ML-r²SCAN gives K dissolved in Ni at 600 K a Gibbs free energy of grain boundary segregation of -2.01 eV.
ML-r²SCAN+rVV10 predicts that SnTeO4 [R-3, No. 148] has a predicted band-gap energy of 2.09 eV.
ML-r²SCAN+rVV10 gives Pnnm CuSe2(010) on F-43m ZnS(110) (remark: this method failed a lab check) a work of separation (WoS) of 0.36 J/m².
ML-HSE predicts that Ca2CeSeO6 [R-3, No. 148] has a predicted band-gap energy of 2.48 eV.
ML-r²SCAN gives In6Si2CO15 [Pc] (at 300 K) an isotope-pure lattice thermal conductivity (LTC) of 2.69 W/m·K.
ML-r²SCAN predicts that In2La5Si [I4/mcm, No. 140] has a plasma frequency ωp of 1.79 eV.
ML-r²SCAN gives IrAg9Fe2 [P4/mmm, No. 123] an enthalpy of formation of 0.18 eV/atom.
ML-r²SCAN+U predicts that Mo5In2Zn2LaO16 [P-1, No. 2] has an incompressibility of 175 GPa.
ML-r²SCAN+rVV10 gives BaAs2 [I4122, No. 98] an isotope-pure κph at T = 300 K, averaged over directions (BTE, r2SCAN) of 1.17 W/m·K.
an ML model of the study of a defect (r²SCAN, against HSE06's band edges) gives a Li-on-Sr substitution in Sr2AsO3N [Pnma, No. 62] (remark: further charges may be stable) a formation energy of the defect with the Fermi level at mid-gap, under growth conditions that favour it of 1.84 eV.
ML-r²SCAN predicts that Hf4SbAsP2 [P-6m2] has a plasma frequency ωp of 2.67 eV.
ML-r²SCAN predicts that a neutral Ni-site vacancy in Zn9Ni3Co4 [Amm2, No. 38] (Ni-rich) has a defect formation enthalpy ΔHf of 0.83 eV.
ML-GW (G₀W₀@r²SCAN) gives Ba2BiInTe5 [Cmc21] a predicted band-gap energy of 1.56 eV.
ML-r²SCAN gives La2MgS4 [I-42d, No. 122] an incompressibility of 69 GPa.
ML-r²SCAN+rVV10 predicts that Pnna GeAsSe(001) on Pn-3m Ag2O(110) (remark: this method failed a lab check) has a work of separation (WoS) of 0.66 J/m².
ML-r²SCAN predicts that CNAS (NbAl3Ca3Si2O14) has an ε∞ (r2SCAN) of 3.17.
an ML model of a dielectric-dependent hybrid + SOC predicts that Ba0.5Pb0.5HfO3/strontium hafnate, coherently strained to (001)-oriented BiIn0.75Lu0.25O3 (remark: this method failed a lab check) has a barrier height for holes going from Ba0.5Pb0.5HfO3 to SrHfO3 of 0.84 eV.
ML-r²SCAN+rVV10 with HSE06 band edges predicts that a film of cubic MgAg (110) on rock-salt lithium fluoride (100) (remark: this method failed a lab check) has an n-SBH of 4.88 eV.
an ML model of a dielectric-dependent hybrid + SOC gives KTa0.25Sb0.75O3/AgTaO3 on BiScO3(001) (remark: this method failed a lab check) a barrier height for electrons going from KTa0.25Sb0.75O3 to AgTaO3 of 1.34 eV.
ML-r²SCAN+rVV10 with HSE06 band edges predicts that a film of β-Ta2N (10-10) on hexagonal magnesium boron nitride (10-12) (remark: this method failed a lab check) has an n-SBH of 0.39 eV.
ML-r²SCAN+rVV10 with HSE06 band edges gives C on Se's site in Ag2CdSnSe4 [Pc] (remark: further charges may be stable) a trap level Et − Ev (-1/0) of 0.60 eV.
ML-r²SCAN+rVV10 predicts that a neutral In-site vacancy in Ag3In9P2S6N4 [R3m, No. 160] (In-rich) has a defect formation enthalpy ΔHf of 3.11 eV.
ML-HSE predicts that the (21-31) surface of K4CdBr6 [R-3c] (from the bulk band edges) has an E_vac − E_VBM of 6.63 eV.
ML-r²SCAN+rVV10 gives SiSe2O8 [C2/c, No. 15] a predicted band-gap energy of 3.91 eV.